Q: What does ML-DFT-HSE06 give for AgP3O8 [C2/m]?
A: The electronic contribution to the dielectric constant is 2.58.

Task: estimate the ML-r²SCAN+U and HSE06 result for K3Ir2WO2F11 [C2/c].
Answer: electronic contribution to the dielectric constant 2.77

Q: What does ML-DFT-r2SCAN give for gallium(III) arsenate (GaAsO4) [I41/amd]?
A: The ion-clamped dielectric constant (r²SCAN) is 3.71.

Task: estimate the ML-DFT-r2SCAN result for SrB2H6 [R3m].
Answer: ion-clamped dielectric constant (r²SCAN) 2.92

Task: estimate the ML-DFT-r2SCAN result for Th13Te6Se6O14 [P4/nmm].
Answer: ion-clamped dielectric constant (r²SCAN) 7.67

Task: estimate the ML-DFT-r2SCAN result for Sr2Ta3NbO12 [R-3m].
Answer: ion-clamped dielectric constant (r²SCAN) 4.46

Q: What does ML-DFT-r2SCAN give for MgAs2O4 [Pnnm]?
A: The ion-clamped dielectric constant (r²SCAN) is 3.60.

Task: estimate the ML-r²SCAN and HSE06 result for LuLaO3 [R-3c].
Answer: electronic contribution to the dielectric constant 4.11